Output of a DFT surrogate for materials that may not exist

| Compound | Space group | Case | Functional | E_vac − E_VBM [eV] |
|---|---|---|---|---|
| GaIn₂AuO₅(11-24) slab | P6₃/mmc, hexagonal | - | ML-DFT (r2SCAN) | 5.43 |
| Ag4GaAl2Ge3O12I | Cc | (010) surface | ML-DFT (r2SCAN) | 6.30 |
| SrC₂O₂N₂(010) slab | Cc, monoclinic | - | ML-DFT (r2SCAN) | 5.85 |
| HfZrO4 | I-4m2 | (116) surface | ML-DFT (r2SCAN) | 6.84 |